Estimated by a model fitted to DFT

ML-estimated HSE gives a pair made of the vanadium interstitial and substitutional N in diamond-cubic Ge an association energy for (N_Ge–vanadium_i)⁰ formed from N_Ge⁻¹ + vanadium_i⁺¹ (positive = bound) of 1.85 eV.
estimated r2SCAN predicts that migration of interstitial calcium in GaP (F-43m) (zinc-blende, charge +2) has a long-range migration barrier of 1.45 eV.
ML-predicted HSE06 gives an interstitial Mn atom adjacent to Al occupying one Y site in cubic Y2O3 (remark: shallow levels aren't counted) a -1/-2 charge-state transition energy above the VBM of 5.49 eV.
surrogate HSE06 gives Al substituting for La next to substitutional W on the La site in rhombohedral LaAlO3 (R-3c) a fixed-charge binding energy (q = +4) of 0.05 eV.
estimated HSE06 gives a nearest-neighbor pair of Sr on the Al site and S on the O site in theta-Al2O3 (C2/m) a pair binding energy (S_O(+1) + Sr_Al(-1) → S_O–Sr_Al(0)) of 1.25 eV.
surrogate HSE06 gives the Mo_Ga-Mo_Ga complex in beta-Ga2O3 (C2/m) (remark: shallow levels aren't counted) a transition level for +2/+1 relative to the VBM of 2.72 eV.
ML-estimated HSE06 gives a nearest-neighbor pair of an O_i interstitial and an oxygen interstitial in silicon an energy lowering upon pairing, O_i(0) + O_i(0) → O_i–O_i(0) of 0.64 eV.
ML-predicted HSE06 gives one Co atom in place of a host Si atom in the first coordination shell of the V_C defect in zinc-blende SiC (remark: shallow levels aren't counted) a +2/+1 level relative to the VBM of 0.05 eV.
ML-predicted HSE06 predicts that a nearest-neighbor pair of a N_i interstitial and nitrogen at a carbon site in C (Fd-3m) has a stabilization energy of the pair in N_C(+1) + N_i(-1) → N_C–N_i(0) of 4.12 eV.
ML-estimated r2SCAN meta-GGA gives vanadium diffusing interstitially in anatase titanium dioxide (q = +2) a migration barrier of 1.34 eV.
ML-HSE06 gives substitutional S on the N site directly beside the P-on-Al substitution in w-AlN (remark: shallow levels aren't counted) a transition level above valence band (+1/-1) of 4.3 eV.
ML-estimated HSE06 gives a complex of a cobalt atom at an interstitial site and an extra, interstitial fluorine atom in zinc-blende SiGe (F-43m) (an ordered alloy) (remark: shallow levels aren't counted) a distance of the +2/0 level below the conduction band of 1.05 eV.
ML-predicted HSE06 gives a vacant O site and a single N interstitial on neighbouring sites in polar orthorhombic HfO2 a complex binding energy for total charge +1 of 2.09 eV.
ML-predicted HSE06 predicts that a B atom occupying a Si site next to Zr replacing a Si atom in beta-Si3N4 (P63/m) has a charge-neutral pair binding energy of 0.45 eV.
ML-predicted HSE06 gives Cl on the O sublattice immediately neighbouring As at a site normally held by O in monoclinic ZrO2 (remark: shallow levels aren't counted) a transition level above valence band (+4/+3) of 2.03 eV.
ML-predicted HSE06 predicts that B on Ga's site next to Se on N's site in wurtzite GaN (P63mc) has a pair binding energy at total charge +1 of 0.83 eV.
ML-estimated HSE06 predicts that the C_P substitutional defect next to interstitial Ni in zinc-blende InP (remark: shallow levels aren't counted) has a ε(+1/0) − E_V of 0.6 eV.
ML-HSE06 gives substitutional selenium on the oxygen sublattice beside fluorine replacing an oxygen atom in bixbyite In2O3 (remark: shallow levels aren't counted) a charge transition level (+7/+5) below the conduction band minimum of 2.32 eV.
ML-HSE06 predicts that an oxygen interstitial beside carbon substituting for oxygen in α-quartz SiO2 has a binding energy (positive if they attract) (C_O(0) + O_i(0) → C_O–O_i(0)) of 4.55 eV.
estimated HSE06 predicts that the 1NN complex of substitutional Sn on the Hf site with the K_i defect in hafnon, HfSiO4 has a binding energy with pair and constituents neutral of 2.2 eV.
ML-estimated r2SCAN gives Ga_i carrying total charge 0 in wurtzite BeO an energy barrier for diffusion (excluding formation) of 1.04 eV.
estimated HSE06 gives one B atom in place of a host W atom in the first coordination shell of the F-on-S substitution in 2H-WS2 (P63/mmc) (remark: shallow levels aren't counted) a transition level below conduction band (0/-1) of 1.48 eV.
ML-predicted HSE06 predicts that a nearest-neighbor pair of Na on the Zn site and a C_O substitution in wurtzite ZnO has a pair binding energy (C_O(0) + Na_Zn(-1) → C_O–Na_Zn(-1)) of -0.24 eV.
ML-predicted HSE06 predicts that the Al-on-W substitution with a single Hf atom replacing W as its nearest neighbour in bulk 2H-WSe2 has a binding energy of the pair in charge state -1 of 0.36 eV.
estimated HSE06 gives a complex of P substituting for Hf and a H interstitial in Hf0.5Zr0.5O2 in hafnia's polar orthorhombic form, with Hf and Zr in alternate (001) planes (remark: shallow levels aren't counted) a depth of the 0/-1 level below the CBM of 0.64 eV.
ML-HSE06 gives N occupying one Sb site and Li occupying one Ga site side by side in zinc-blende GaSb a fixed-charge binding energy (q = -2) of 0.71 eV.
ML-estimated r2SCAN predicts that La migration by the vacancy mechanism in TaN (P-6m2) (WC-type, on N's site, paired with a vacancy of N) has a diffusion barrier of 4.8 eV.
estimated HSE06 predicts that Al substituting for Mg paired with S replacing an O atom in rock-salt MgO has a binding energy (positive if they attract) (Fermi level at the conduction band's bottom) of 0.26 eV.
ML-predicted HSE06 gives the Fe_Sn-Mn_i pair in rutile SnO2 (remark: shallow levels aren't counted) a thermodynamic charge transition level (+2/+1) from the valence band of 2.09 eV.
estimated HSE06 gives a nearest-neighbor pair of the Ge vacancy and Na in place of one Ge atom in rutile GeO2 (P42/mnm) a Fermi-level-dependent binding energy at the conduction band's bottom of -3.15 eV.
ML-HSE06 gives the C_La-Y_La complex in hexagonal La2O3 (P-3m1) a pair binding energy at total charge +3 of 0.48 eV.